crystal & theory & unrelaxed work of separation [J/m²] \\
\hline
yttrium (0001)–1L-PtSe$_2$ interface & ML-r2SCAN+rVV10 & 3.20 \\
cobalt disilicide (111)–1L-ZrS$_2$ interface & ML-r2SCAN+rVV10 & 0.63 \\
monolayer MoSSe (S side down) on In(101) & ML-r2SCAN+rVV10 & 0.49 \\
monolayer BiOBr on In(101) & ML-r2SCAN+rVV10 & 0.31 \\
silver (111)–1L-WS$_2$ interface & ML-r2SCAN+rVV10 & 0.63 \\
niobium nitride (100)–1L-WSe$_2$ interface & ML-r2SCAN+rVV10 & 0.89 \\
monolayer MoSe2 on Ag(111) & ML-r2SCAN+rVV10 & 0.71 \\
monolayer MoSi2N4 on As(0001) & ML-r2SCAN+rVV10 & 0.26 \\
rhodium (111)–1L-PbI$_2$ interface & ML-r2SCAN+rVV10 & 0.70 \\
iron (110)–1L-MoSSe (S side down) interface & ML-r2SCAN+rVV10 & 1.65 \\
monolayer BiOCl on Ti3C2Cl2 & ML-r2SCAN+rVV10 & 0.21 \\
Nb$_2$CS$_2$–1L-MoTe$_2$ interface & ML-r2SCAN+rVV10 & 0.36 \\
copper (110)–1L-Bi$_2$Se$_3$ interface & ML-r2SCAN+rVV10 & 1.64 \\
HfSiS–1L-GeS interface & ML-r2SCAN+rVV10 & 0.32 \\
ruthenium (0001)–1L-Sb$_2$Te$_3$ interface & ML-r2SCAN+rVV10 & 1.99 \\
molybdenum disilicide (110)–1L-GaS interface & ML-r2SCAN+rVV10 & 0.58 \\
graphite–1L-BiOI interface & ML-r2SCAN+rVV10 & 0.26 \\
indium (001)–1L-PtSe$_2$ interface & ML-r2SCAN+rVV10 & 0.51 \\
niobium disulfide–1L-ZrSe$_3$ interface & ML-r2SCAN+rVV10 & 0.33 \\
Ti$_3$C$_2$Cl$_2$–1L-ZrS$_3$ interface & ML-r2SCAN+rVV10 & 0.27 \\
aluminum (111)–1L-SnSe interface & ML-r2SCAN+rVV10 & 0.61 \\
zirconium nitride (100)–1L-GaS interface & ML-r2SCAN+rVV10 & 1.45 \\
PtTe–1L-ZrSe$_2$ interface & ML-r2SCAN+rVV10 & 0.30 \\
zirconium nitride (100)–1L-WS$_2$ interface & ML-r2SCAN+rVV10 & 1.05 \\